Rough figures, taken from calculations and perturbed at random.

For the electron barrier from GeF₂ into GaSb for cubic GaSb(110)/orthorhombic GeF₂(011), the approximate r²SCAN+rVV10 with HSE06 band edges value is -1.22 eV.
With exchange and correlation described by approximate hybrid DFT (HSE06), the E_mig along [0 0 1] for Mn hopping between interstitial positions in zircon-type hafnium silicate (triply positive, unpaired electrons: 4) is 0.97 eV.
When cubic V₃Sb(100) deposited on orthorhombic KO(110) (remark: this method failed a lab check: a barrier's change between two metals on one substrate) is treated with approximate r²SCAN+rVV10 with HSE06 band edges, the p-type barrier height is 3.5 eV.
Here the (+/2+) defect level above the top of the valence band for a Si vacancy defect adjacent to As on the Si site (v_Si–As_Si) in zinc-blende GeSi (atomically ordered alloy) (remark: As_Si–v_Si(+1) can rearrange into a lower defect; at or just beyond a band edge in HSE06) is given by approximate hybrid DFT (HSE06) as -0.1 eV.
As for β-AlIn0.25Ga0.75O3/β-Al0.5Ga1.5O3 on β-Al0.5Ga1.5O3(−201) (remark: this method failed a lab check: barrier for holes), the hole barrier from β-AlIn₀.₂₅Ga₀.₇₅O₃ into β-Al₀.₅Ga₁.₅O₃ with approximate dielectric-dependent hybrid + spin-orbit coupling comes out at about 0.01 eV.
The value we adopt for the approximate DFT (r2SCAN) work per unit area to separate the interface without relaxation of the a-ZrO₂/crystalline Cr₃Be interface, interfacial oxygen 2 nm⁻² (remark: a learned potential made the glass) is 2.92 J/m².
The approximate r²SCAN (VASP, relaxed, spin orbit: False) result for the dopant segregation energy referenced to the bulk of the antimony dopant replacing germanium at site 4 of atomic plane 4 (coordinated by 1 Ge and 3 Si) at the interface between Si₀.₅Ge₀.₅ and amorphous Ti₀.₅₀(Si,Ge)0.50, sample 9 is about -0.5 eV.
Evaluating the E_mig along [0 0 1] for F migration by the interstitial mechanism in TaN (P-6m2, WC-type) (remark: In r2SCAN a form with the displaced host atom further from the guest, or the host further rearranged, lies up to 1.2 eV below the lowest compact form) with approximate DFT (r2SCAN) gives 3.5 eV.
The value we adopt for the approximate DFT (r2SCAN) association energy ((Al_Hf-Hᵢ)× from Al_Hf′ + Hᵢ•, energy released on pairing) of H at an interstitial site adjacent to Al on the Hf site (Hᵢ–Al_Hf) in monoclinic HZO (Pc, atomically ordered alloy) is about 0.43 eV.
The approximate hybrid DFT (HSE06) data give the association energy (neutral pair from neutral constituents, energy released on pairing) for P on In's site next to a vacancy of In in zinc-blende InP (F-43m) (remark: P_In–v_In can rearrange into a lower defect; v_In(0) can rearrange into a lower defect; the host may rearrange around v_In(0); v_In can rearrange into a lower defect) as about 1.94 eV.
With exchange and correlation described by approximate DFT (r2SCAN), the migration barrier in the (0 0 1) plane for Ti hopping between interstitial positions in rhombohedral yttrium oxyfluoride (doubly positive, unpaired electrons: 2) (remark: 1 of the search's elastic bands or relaxations gave no result, which could hide a lower path; r2SCAN's barrier changed by +0.44 eV from the smaller supercell to the larger, so it may not be converged in the cell's size; In r2SCAN the search met a form with two or more host atoms on other elements' sites, 3.8 eV under the path's top) is about 5.0 eV.
For the electron injection barrier shift of sample 6 of silicon contacted by amorphous Ti₀.₅₀Si₀.₅₀ with the Si atom at site 2 of plane 1 (adjacent to 2 Ti and 3 Si) replaced by S, approximate r²SCAN (VASP, relaxed) yields -0.07 eV.
According to approximate DFT (r2SCAN), the ΔE_seg (bulk Ge → interface) for substitutional In on Ge or Si sites at the Ge/Si(111) interface (1.95·10¹⁴ at./cm²) equals about 0.03 eV.
Within approximate hybrid DFT (HSE06), the association energy ((Si_Hf-v_O)′ from Si_Hf′ + v_O×, energy released on pairing) for an O vacancy defect adjacent to Si on the Hf site (v_O–Si_Hf) in monoclinic HZO (Pc, atomically ordered alloy) comes to about 0.6 eV.
For indium incorporated on the silicon site surrounded by 3 Ti, 2 Ge and 1 Si (plane 1, site 1) in sample 3 of Si₀.₅Ge₀.₅ contacted with amorphous Ti₀.₆₂(Si,Ge)0.38, the electron injection barrier shift at the approximate r²SCAN (Ansatz, on VASP's structure, k points: 4, spin orbit: False) level of theory is about 0.01 eV.
With exchange and correlation described by approximate DFT (r2SCAN), the association energy ((N_As-v_Ga)′′′ from N_As× + v_Ga′′′, energy released on pairing) for a Ga vacancy defect adjacent to N on the As site (v_Ga–N_As) in zinc-blende gallium arsenide (remark: v_Ga can rearrange into a lower defect) is -0.1 eV.
Q: What is the approximate DFT (r2SCAN) work per unit area to separate the interface without relaxation for the a-Al₂O₃/Ir₃W interface (remark: a learned potential made the glass)? A: 1.56 J/m².
